Crystal	Space group	Method	Predicted band gap [eV]
InNaZnWO6	#12	ML-HSE	4.4